Surrogate-model predictions

Formula	Method	Remark	Work of separation [J/m^2]
Ni(110) deposited on Pt2Ge(10-10)	surrogate r²SCAN+rVV10	-	3.7
Hf(0001) deposited on cubic CdS(111)A	surrogate r²SCAN+rVV10	this method failed a lab check: work of separation	2.9
F-43m BeTe(110) on Ibam SiSe2(010)	surrogate r²SCAN+rVV10	-	0.2
TiRu(111) deposited on Cr5B3(112)	surrogate r²SCAN+rVV10	-	4.7
Pt(110) deposited on Ta2Si(211)	surrogate r²SCAN+rVV10	-	5.3
PdSi(101) deposited on TaB2(10-12)	surrogate r²SCAN+rVV10	-	3.1
Au(111) deposited on Be(10-10)	surrogate r²SCAN+rVV10	-	2.8
YMg(110) deposited on Ta(100)	surrogate r²SCAN+rVV10	-	2.7
WN(0001) deposited on FeCo(110)	surrogate r²SCAN+rVV10	-	5.9
CuAu3(100) deposited on CoGa3(100)	surrogate r²SCAN+rVV10	-	2.8
Pnma BaBr2(001) on I-42m Ag2BaGeS4(110)	surrogate r²SCAN+rVV10	-	0.5
Bi(0001)/TiAl-ended antiperovskite-type Ti3AlN(001)	surrogate r²SCAN+rVV10	this method has passed no lab check, and failed one on pairs that react	1.1
F-43m AlSb(110) on R-3m KPrO2(10-14)	surrogate r²SCAN+rVV10	-	0.6
InTe(111) deposited on GdTaO4(010)	surrogate r²SCAN+rVV10	this method failed a lab check: work of separation	0.4
Y2BiO2(001) deposited on Hf2Ge(101)	surrogate r²SCAN+rVV10	-	2
HoTl(100) deposited on KGa3(112)	surrogate r²SCAN+rVV10	this method failed a lab check: work of separation	2
Zn2SnO4(100) [spinel (110)] deposited on CrSi2(10-10)	surrogate r²SCAN+rVV10	-	2.6
TiAl3(001) deposited on Hf(0001)	surrogate r²SCAN+rVV10	-	4.2
BaBr2(100) deposited on Sr2Si(100)	surrogate r²SCAN+rVV10	-	0.5
TiO2(100) (P42/mnm) deposited on ThSe2(101)	surrogate r²SCAN+rVV10	-	0.7
NbGa3(001) deposited on BaCu2O2(001)	surrogate r²SCAN+rVV10	this method failed a lab check: work of separation	1.3
Rh(111)/β-YF3-type YF3(111)	surrogate r²SCAN+rVV10	this method failed a lab check: a work of adhesion's change between two substrates	0.7
Pnnm InS(101) on R-3 CaSnF6(01-12)	surrogate r²SCAN+rVV10	-	0.4
P-4m2 AlGaAs2(112) [zincblende (110)] on Ia-3 La2O3(110)	surrogate r²SCAN+rVV10	-	1.6
Ir(111) deposited on NbTe2(20-1)	surrogate r²SCAN+rVV10	-	1.8
TlCl(100) deposited on MgTe(11-20)	surrogate r²SCAN+rVV10	-	0.4
CoS2(100) deposited on AlB2-type YSi2(10-10)	surrogate r²SCAN+rVV10	-	2.3
Pm-3n Mo3Si(110) on Fd-3m Si(110)	surrogate r²SCAN+rVV10	this method failed a lab check: work of separation	4
HfRu(100) deposited on Ta(100)	surrogate r²SCAN+rVV10	-	6.8
Tb(10-10) deposited on HfMo2(100)	surrogate r²SCAN+rVV10	-	3.8
bcc W(110) deposited on ScAuSn(110)	surrogate r²SCAN+rVV10	this method failed a lab check: work of separation	3.9
AlN(10-10) deposited on ferroelectric orthorhombic HfO2(110)	surrogate r²SCAN+rVV10	-	2.9